Task: estimate the ML-HSE06+SOC result for the interface of Hg0.0625Zn0.6875Cd0.25Se with In0.5Al0.5As0.75Sb0.25, pseudomorphic on AlAs0.625P0.375(001) (remark: this method failed a lab check).
Answer: CBM of In0.5Al0.5As0.75Sb0.25 relative to Hg0.0625Zn0.6875Cd0.25Se 0.26 eV

Q: What does ML-r2SCAN give for the (210) surface of MgCd3S4 (space group P-43m)?
A: The surface energy is 0.72 J/m2.

Task: estimate the ML-HSE06 result for La3AsS3 (space group R3c).
Answer: estimated band-gap energy 1.53 eV

Q: What does ML-r2SCAN give for largely disordered Cu3Ba on amorphous Al2O3 (remark: a learned potential made the glass)?
A: The W_sep (unrelaxed) is 2.16 J/m2.

Task: estimate the ML-r2SCAN result for Ta2Ni6Ge4Sb3P (space group Fmmm).
Answer: E_f -0.26 eV per atom

Q: What does ML-r2SCAN give for a (100)-oriented surface of Zr9Ta7Ti2FeN24 (space group P42/mnm)?
A: The work function is 3.49 eV.

Q: What does ML-r2SCAN+rVV10 with HSE06 band edges give for lanthanum replacing mercury in HgGa4Sb4Te (space group R3m) (remark: further charges may be stable)?
A: The (+/0) defect level above the top of the valence band is 0.54 eV.

Q: What does ML-HSE06 give for K2MgZnCdAu4S6 (space group Pbcn)?
A: The estimated band-gap energy is 2.91 eV.

Q: What does ML-HSE06 give for a (0001)-oriented surface of Ca5VP4 (space group R-3m) (from the bulk band edges)?
A: The E_vac − E_VBM is 2.82 eV.

Task: estimate the ML-HSE06 result for RaSrSnO4 (space group Cmcm).
Answer: optical permittivity ε_opt 3.76

Q: What does ML-r2SCAN and r2SCAN+rVV10 give for antiperovskite Rb3OBr?
A: The static εr is 11.7.

Task: estimate the ML-r2SCAN+rVV10 result for 1L SnSe in contact with ZrSiSe.
Answer: Wad (unrelaxed) 0.38 J/m2